Estimates, from a fitted model

Columns: ML-estimated band-gap energy [electron volts]; ML-estimated heat of formation [eV/atom]; ML-estimated melting point [kelvins]; ML-estimated bulk modulus K [GPa]; ML-estimated thermal conductivity k [W m⁻¹ K⁻¹]
Ba3InP3 is 1.07 -1.1 1500 37.7 1.1
Ga2SiPb0.9Sn0.1Se6 is 2.16 -0.63 1100 34.7 0.65
Si0.95Ge0.05O2 is 8.18 -3.1 1400 43.5 4.7
CsTaMoO6 is 3.25 -2.5 1500 70 1.6
Er4InBiS9 is 1.77 -1.7 1600 70 0.71
InGe0.05Si0.95Se3 is 1.78 -0.58 1100 37.0 1.1
EuY2Se4 is 1.72 -2.2 1800 61 1.4
SnMoO3 is 1.20 -1.8 1200 53 4.2
ErBe3P3 is 0.69 -0.8 1900 94 7.7
Cs4PbS3 is 2.54 -1.1 960 14.6 0.52
cubic Hg0.6Cd2.4S4 (I-43d, No. 220) is 1.87 -0.53 1100 56 1.0
Mg0.55Zn0.45Se is 3.43 -1.2 1600 56 4.5
cupric selenate (CuSeO4) is 2.68 -0.8 850 54 3.1
SnS1.6Se0.4 is 1.91 -0.52 970 31.7 3.5
K6Ta1.37Nb2.63Se25 is 1.47 -0.78 870 18.6 0.63
Bi2Te1.6Se1.4 is 0.22 -0.22 910 40.4 1.1
SrTi3B2O10 is 3.30 -3.1 1600 125 2.3
KIBr2 is 2.24 -1.1 490 10.0 0.57
Mg3S2Te is 3.63 -1.5 1600 54 4.3
ReI4 is 0.89 -0.12 690 14.1 1.0
Sr6MnC2N7 is 1.69 -0.9 1400 65 2.1
Si0.9Ge0.1O2 is 7.74 -3.0 1400 45.1 4.1
NaNb0.7Ta0.3O3 is 3.50 -2.8 1600 119 2.0
RbCdPS3 is 2.96 -0.8 940 22.6 0.8